Estimated by a model fitted to DFT

surrogate r2SCAN+rVV10 gives Pnma MoO3(100) on I41/a SrWO4(112) a work of separation of 0.43 J/m². surrogate r2SCAN+rVV10 predicts that the TaN(10-10) (P-6m2)/cubic Ti2C(110) interface has a work of separation of 3.14 J/m². surrogate r2SCAN+rVV10 gives the rhombohedral Bi(01-12)/trirutile MgSb2O6(001) interface (remark: this method failed a lab check: work of separation) a work of separation of 1.66 J/m². surrogate r2SCAN+rVV10 predicts that the fcc Rh(110)/rhombohedral Sr2NBr(10-14) interface (remark: this method failed a lab check: work of separation) has a work of separation of 1.78 J/m². surrogate r2SCAN+rVV10 gives the hexagonal Cr2AlC(0001)/TiO2(101) (I41/amd) interface (remark: this method failed a lab check: work of separation) a work of separation of 2.28 J/m². surrogate r2SCAN+rVV10 predicts that the tetragonal ZnGeAs2(110)/orthorhombic RuGa2(001) interface has a work of separation of 1.69 J/m². surrogate r2SCAN+rVV10 gives I4/mcm Hf2Si(001) on Fd-3m YRh2(111) a work of separation of 4.01 J/m². surrogate r2SCAN+rVV10 gives the orthorhombic LaRh(010)/tetragonal TiGa3(112) interface a work of separation of 1.97 J/m².